Rough figures, taken from calculations and perturbed at random

baddeleyite-type HfO$_{2}$, Nb incorporated on the Hf sublattice adjacent to an O vacancy (Nb$_{Hf}$–V$_{O}$); approximate DFT-HSE06; binding energy E$_{b}$ ((Nb$_{Hf}$-V$_{O}$)$^{+2}$ formed from Nb$_{Hf}^{+1}$ + V$_{O}^{+1}$, positive = bound) -0.21 eV